Estimates for ideal, clean interfaces

estimated r2SCAN+rVV10 gives Pm-3m BaSnO3(110) on R-3m Ca2PI(0001) an interface separation energy of 0.3 J/m².
estimated r2SCAN+rVV10 gives trigonal Ti$_{3}$O(0001) on ε-GaSe(0001) (remark: this method failed a lab check: work of separation) an interface separation energy of 2 J/m².
estimated r2SCAN+rVV10 predicts that cubic MgAu(100) on tetragonal Ba$_{4}$As$_{2}$O(101) (remark: this method failed a lab check: work of separation) has an interface separation energy of 1.1 J/m².
estimated r2SCAN+rVV10 predicts that monoclinic Ga$_{2}$O$_{3}$(100) on hexagonal SrCuAs(10$\bar{1}$0) has an interface separation energy of 0.7 J/m².
estimated r2SCAN+rVV10 predicts that polar orthorhombic zirconia (100) on barium hexafluorostannate (01-12) has an interface separation energy of 1.1 J/m².
estimated r2SCAN+rVV10 gives C2221 Y3TaO7(010) on F-43m GaP(100) an interface separation energy of 1 J/m².
estimated r2SCAN+rVV10 gives trigonal Te(10$\bar{1}$0) on orthorhombic InS(010) an interface separation energy of 0.2 J/m².
estimated r2SCAN+rVV10 predicts that cubic HfN(100) on hexagonal VP(10$\bar{1}$0) has an interface separation energy of 2.3 J/m².